According to ML-r2SCAN meta-GGA, K2Na2Cd3S5 (P-1) has an ε∞ (r2SCAN) of 4.19. At the ML-r2SCAN meta-GGA level, GaGeF7 (P21) shows an ε∞ (r2SCAN) of 2.30.